* amorphous Si–W–Lu–O (21.13 at.% Si, 8.58 at.% W, 0.92 at.% Lu and 69.37 at.% O): ML-r2SCAN with HSE06's shift (remark: a learned potential made the glass; this method failed a lab check) estimated optical band gap Eg from the Tauc plot 4.51 eV
* amorphous Hf–Zr–Ge–O–N (25 at.% Hf, 6.9 at.% Zr, 6.5 at.% Ge, 30.8 at.% O and 30.8 at.% N): ML-r2SCAN with HSE06's shift (remark: a learned potential made the glass; this method failed a lab check) estimated optical band gap Eg from the Tauc plot 3.20 eV